# Estimates from a network trained on simulations

| formula | symmetry | theory | optical reflectivity R at 650 nm [%] |
|---|---|---|---|
| orthorhombic HfZrTi₂Pt₈ | Cmcm, orthorhombic | ML-r2SCAN | 51.2 |
| monoclinic ZnGa₃Ag₂₄Pt₄ | C2, monoclinic | ML-r2SCAN | 78.3 |
| SrTiPd2Pt10 | P4/mmm | ML-r2SCAN | 67.2 |
| trigonal Ba₃Nb₄Zn₆In₃Au₂ | P3m1, trigonal | ML-r2SCAN | 54.1 |
| hexagonal La₆Zr₂Al₃V₈Cu₇ | P6̄2m, hexagonal | ML-r2SCAN | 58.8 |
| tetragonal Cu₅VPd₂ | P4/mmm, tetragonal | ML-r2SCAN | 65.2 |
| orthorhombic Zr₂Sc₂ZnIr₂ | Pmm2, orthorhombic | ML-r2SCAN | 52.7 |
| orthorhombic Hf₄Nb₃Mo₂As₃Pd₃ | Pnma, orthorhombic | ML-r2SCAN | 54.7 |